Crystal & Symmetry & Method & Estimated bandgap [eV] \\
\hline
Na$_{3}$Cd$_{2}$PtO$_{6}$ (sodium cadmium platinum oxide) & C2/m, monoclinic & ML-DFT (r2SCAN) & 0.00 \\